Estimates, from a fitted model

For each compound: ML-estimated shear modulus [GPa]; ML-estimated energy of formation [eV/atom]; ML-estimated thermal conductivity [W/(m K)]
Al₃.₄₁Pt₀.₅₉, 57 -0.43 27
Ti₀.₈₈₅Al₀.₀₈₉₆Cr₀.₀₂₂₄O₀.₀₀₁₈, 51 -0.11 6.1
ReNi₃, 114 -0.02 37
Er₃TaZn₃Cl₂O₉, 47.0 -2.9 1.7
Na3Pb2F11, 15.1 -2.4 1.8
SiTi₆ReC₄, 140 -0.9 16
EuGe₃S₄, 24.3 -0.9 1.1
AsBr₃F₆, 5.7 -1.3 1.1
CuCdGaSe3, 22.8 -0.61 1.8
Ti3AlN2, 122 -1.4 12
MgSrSi₂O₆, 67 -3.3 4.2
Rb₃Ni₃SiAg₂F₁₅, 22.8 -2.5 0.79
SAuF₇, 3.85 -1.5 0.9
CaTi₂S, 47.0 -1.0 11
TaNbSc2O8, 79 -3.4 3.6
Mg₁.₉₇S₀.₀₃Ge₀.₄₉Sn₀.₅Bi₀.₀₁ (Fm3̄m), 38.1 -0.33 3.2
SrTeTiO₆ (P2₁/c), 48.1 -2.5 3.6
SmGa3, 40.3 -0.58 28
SrLiF₃, 47.1 -3.8 3.5
TaNbFe₂S₈, 31.6 -0.9 4.4
C₂Fe₃, 99 0.06 14
Mn2.43Fe0.47Tm0.012Ca0.108Al1.98Si3O12, 97 -2.9 4.2
Cs₀.₉₉Rb₀.₀₁Br, 8.4 -2.1 0.9
LiCa4(GaN2)3, 70 -0.9 3.5
CrNbAs, 87 -0.49 6.2
Gd₂SrAl₂S₇ (I4/mmm), 33.3 -2.0 0.9
Sr₃SiIr, 20.4 -0.45 1.0
Ru₂CaC, 70 -0.15 21
BaFeGeP₃O₁₂ (R3̄), 47.6 -2.5 3.1
Cs2MnV2I2O6, 12.1 -2.1 1.1
FeIO, 19.6 -1.1 4.4
Ti0.7Pt0.3B1.97, 179 -0.8 30